# Surrogate-model predictions for materials that may not exist (not simulated directly)

At the ML-r2SCAN+rVV10 level, the orthorhombic K2SO4(001)/cubic MgS(100) interface shows an interface dipole potential step ΔV of -2.27 eV.